Estimates for ideal, clean interfaces

Calculations on monoclinic Sr2Ru3O10(10-1) grown on tetragonal SmSF(001) with estimated r²SCAN+rVV10 (remark: this method failed a lab check: work of separation) yield a work of separation of 1.08 J/m².

Calculations on tetragonal TlAlF4(001) grown on cubic CaTe(100) with estimated r²SCAN+rVV10 yield a work of separation of 0.2 J/m².

With estimated r²SCAN+rVV10, we obtain for cubic MgAg(111) grown on tetragonal LaCuOS(001) (remark: this method failed a lab check: work of separation) a work of separation of 1.89 J/m².

With estimated r²SCAN+rVV10, we obtain for SnSe(010) (Cmcm) grown on monoclinic As2Se3(010) a work of separation of 0.37 J/m².

With estimated r²SCAN+rVV10, we obtain for fcc Cu(111) grown on cubic GaN(111)A (remark: this method failed a lab check: work of separation) a work of separation of 2.89 J/m².

With estimated r²SCAN+rVV10, we obtain for Fm-3m TaN(100) on Pm-3n V3Sn(100) a work of separation of 3.29 J/m².

Calculations on tetragonal GeO2(100) grown on hexagonal InGaO3(0001) with estimated r²SCAN+rVV10 yield a work of separation of 0.35 J/m².

With estimated r²SCAN+rVV10, we obtain for chalcopyrite MgGeAs2(001) grown on antiperovskite K3OI(100) a work of separation of 1.08 J/m².

With estimated r²SCAN+rVV10, we obtain for Sb(0001)/sinoite-type Si2N2O(110) (remark: this method failed its lab check) a work of separation of 0.65 J/m².

Calculations on cubic LuPd(100) grown on pyroxene-type BiGaO3(100) with estimated r²SCAN+rVV10 (remark: this method failed a lab check: work of separation) yield a work of separation of 3.62 J/m².

Calculations on orthorhombic SrZnO2(001) grown on orthorhombic BaMgF4(010) with estimated r²SCAN+rVV10 yield a work of separation of 1.09 J/m².

With estimated r²SCAN+rVV10, we obtain for TiAl(101) on YTaO4(−111) (M′-fergusonite structure) (remark: this method failed a lab check: a work of adhesion's change between two substrates) a work of separation of 1.52 J/m².

With estimated r²SCAN+rVV10, we obtain for R-3 CrGeTe3(0001) on R-3m RbSmO2(0001) a work of separation of 0.39 J/m².

With estimated r²SCAN+rVV10, we obtain for cubic LaTe(100) grown on bcc Li(110) a work of separation of 0.73 J/m².

Calculations on orthorhombic PtGe2(110) grown on zinc-blende ZnTe(100) with estimated r²SCAN+rVV10 (remark: this method failed a lab check: work of separation) yield a work of separation of 0.66 J/m².

Calculations on Cmmm Nb5B6(010) on I41md NbP(101) with estimated r²SCAN+rVV10 yield a work of separation of 4.29 J/m².

With estimated r²SCAN+rVV10, we obtain for Pa-3 PdAs2(110) on Fm-3m TbAs(100) a work of separation of 1.07 J/m².

With estimated r²SCAN+rVV10, we obtain for Fd-3m Ge(110) on I4/mcm TlInSe2(211) a work of separation of 0.79 J/m².

Calculations on Zr(0001)/Sn-ended 211 MAX-type Ti2SnC(0001) with estimated r²SCAN+rVV10 (remark: this method has passed no lab check, and failed one on pairs that react) yield a work of separation of 3.42 J/m².

Calculations on WC-type MoP(10-10) grown on cubic Nb3Al2C(100) with estimated r²SCAN+rVV10 yield a work of separation of 3.39 J/m².

With estimated r²SCAN+rVV10, we obtain for I4/mcm Ta2Ni(110) on P42/mnm TaO2(110) a work of separation of 3.13 J/m².

With estimated r²SCAN+rVV10, we obtain for CoAl(110)/rock salt-type BaO(110) (remark: this method failed a lab check: a work of adhesion's change between two substrates) a work of separation of 1.14 J/m².

With estimated r²SCAN+rVV10, we obtain for NaCl-type NdS(100) grown on tetragonal Ti4O5(100) a work of separation of 1.69 J/m².

With estimated r²SCAN+rVV10, we obtain for hexagonal MoTe2(0001) grown on tetragonal SrHBr(001) a work of separation of 0.22 J/m².

With estimated r²SCAN+rVV10, we obtain for Fd-3m YPt2(110) on Fd-3m ZrW2(110) a work of separation of 5.12 J/m².

With estimated r²SCAN+rVV10, we obtain for monoclinic BiVO4(010) grown on cubic K2SnCl6(100) a work of separation of 0.3 J/m².

Calculations on Li(110)/TiSi2(001) (C54 type) with estimated r²SCAN+rVV10 (remark: this method has passed no lab check, and failed one on pairs that react) yield a work of separation of 1.73 J/m².

Calculations on P312 SrGeTeO6(0001) on R-3m B(10-11) with estimated r²SCAN+rVV10 yield a work of separation of 0.6 J/m².

Calculations on monoclinic Ir4Si5(001) grown on orthorhombic NiGe(101) with estimated r²SCAN+rVV10 yield a work of separation of 2.83 J/m².

Calculations on tetragonal Sn(100) grown on hexagonal K3P(0001) with estimated r²SCAN+rVV10 (remark: this method failed a lab check: work of separation) yield a work of separation of 0.47 J/m².

Calculations on CsCl-type SmRh(110) grown on tetragonal Ca4Sb2O(001) with estimated r²SCAN+rVV10 (remark: this method failed a lab check: work of separation) yield a work of separation of 1.07 J/m².

With estimated r²SCAN+rVV10, we obtain for P63/mmc CuS(0001) on Pnma NiSi(011) a work of separation of 1.79 J/m².